# Estimates from a network trained on simulations for real and hypothetical materials (not simulated directly)

1. NbB on β-Ga2O3(100): ML-DFT (r2SCAN) interface energy 1.0 J/m²
2. film of Sc3Si5 on O-terminated diamond(110): ML-DFT (r2SCAN) interface energy -3.6 J/m²
3. Gd3Si5 on AlN(10-10): ML-DFT (r2SCAN) interface energy 1.6 J/m²
4. LaRh2 on InGaAs2(110): ML-DFT (r2SCAN) interface energy -0.2 J/m²
5. film of ScPd on AlP(110): ML-DFT (r2SCAN) interface energy 0.2 J/m²
6. film of Y2C on CdSe(0001): ML-DFT (r2SCAN) interface energy -2.4 J/m²
7. film of NiP on diamond(111): ML-DFT (r2SCAN) interface energy 3.3 J/m²
8. film of Nb5Sb4 on SiGe(110): ML-DFT (r2SCAN) interface energy 0.9 J/m²
9. film of NiSi on InAlAs2(110): ML-DFT (r2SCAN) interface energy 1.3 J/m²
10. film of PtTe on c-BN(110): ML-DFT (r2SCAN) interface energy 3.3 J/m²
11. film of Ru on ZnS(110): ML-DFT (r2SCAN) interface energy 1.9 J/m²
12. film of VB2 on ZnTe(110): ML-DFT (r2SCAN) interface energy 1.8 J/m²
13. Ni2Ga3 on AlN(10-10): ML-DFT (r2SCAN) interface energy 2.3 J/m²
14. film of MgIr2 on AlAs(110): ML-DFT (r2SCAN) interface energy 0.6 J/m²
15. film of VPt on AlGaN2(000-1): ML-DFT (r2SCAN) interface energy 1.1 J/m²
16. RhSi on Ge(110): ML-DFT (r2SCAN) interface energy 1.1 J/m²
17. Ba on CdZnTe2(001): ML-DFT (r2SCAN) interface energy -3.9 J/m²
18. film of YC2 on O-terminated diamond(111): ML-DFT (r2SCAN) interface energy -5.2 J/m²
19. PdTe2 on BeTe(110): ML-DFT (r2SCAN) interface energy 0.7 J/m²
20. film of Zr2Ni on Ga2AsSb(110): ML-DFT (r2SCAN) interface energy -0.4 J/m²
21. film of Rh2Ge on AlGaAs2(110): ML-DFT (r2SCAN) interface energy 0.6 J/m²
22. film of VH2 on H-terminated diamond(111): ML-DFT (r2SCAN) interface energy 0.6 J/m²
23. film of TiIr on ZnO(000-1): ML-DFT (r2SCAN) interface energy -2.9 J/m²
24. Hf5Ga3 on Si(001): ML-DFT (r2SCAN) interface energy 0.2 J/m²
25. film of ScPd3 on Ge(100): ML-DFT (r2SCAN) interface energy 0.3 J/m²
26. film of HfN on AlAs(001): ML-DFT (r2SCAN) interface energy 1.0 J/m²
27. film of Cr3Ga on CdTe(001): ML-DFT (r2SCAN) interface energy 1.6 J/m²
28. film of C49-TiSi2 on InAs(100): ML-DFT (r2SCAN) interface energy 0.7 J/m²
29. Nb3Au2 on InAs(110): ML-DFT (r2SCAN) interface energy 0.5 J/m²
30. film of TiN on CdTe(001): ML-DFT (r2SCAN) interface energy 1.4 J/m²
31. film of RhPb on In2AsP(110): ML-DFT (r2SCAN) interface energy 0.3 J/m²
32. CuAl on Ga2AsSb(001): ML-DFT (r2SCAN) interface energy 0.9 J/m²